Surrogate-model predictions for possibly hypothetical materials (not calculations):

We ran ML-r2SCAN meta-GGA on the (151) surface of Rh3P (Cmcm) and found that its work function is 4.83 eV.
When amorphous Ge39As18Ga5Se38 is calculated with ML-HSE06 hybrid DFT (remark: a learned potential made the glass), the predicted gap without tail states is 1.72 eV.
We ran ML-r2SCAN+rVV10 on NaIrSe2 (No. 227) (at 300 K) and found that its isotopically pure lattice thermal conductivity is 5.9 W/(m K).
When a-SiC0.857N0.524 (density 2.756 g/cm³) is calculated with ML-r2SCAN+rVV10 (remark: a learned potential made the glass), the Young's modulus is 257 GPa.
When the (001) surface of Ca2Pd2Pt2P3 (I-4m2) is calculated with ML-RPBE, the adsorption energy of H by RPBE is -0.09 eV.
We ran ML-HSE06+D3 on SrHo3SbS7 (No. 62) and found that its formation energy is -1.94 eV per atom.
We ran ML-r2SCAN meta-GGA on La2Hf2O7 (Cmc21) and found that its mean electron effective mass is 2.07 electron masses.
When In0.5625Ga0.4375As/GaAs0.5625Sb0.4375 on InP(001) is calculated with ML-HSE06 + spin-orbit coupling (remark: this method failed a lab check), the hole barrier from the first layer into the second is -0.34 eV.
We ran ML-r2SCAN meta-GGA on a dilute solid solution of copper in bcc Ti and found that its heat of solution from its element is 0.17 eV.
When the GaSb0.8125As0.1875/Zn0.625Cd0.375S0.125Se0.875 heterojunction, (001) orientation, at the in-plane lattice constant of GaSb is calculated with ML-HSE06 + spin-orbit coupling (remark: this method failed a lab check), the electron barrier from the first layer into the second is -0.15 eV.
We ran ML-HSE06 + spin-orbit coupling on the Al0.875In0.125Sb/Ga0.9375In0.0625Sb heterojunction, (001) orientation, at the in-plane lattice constant of GaSb (remark: this method failed a lab check) and found that its electron barrier from the first layer into the second is -0.49 eV.
We ran ML-r2SCAN meta-GGA on a dilute Sc solute in Ag (Fm-3m) and found that its heat of solution from its element is -0.50 eV.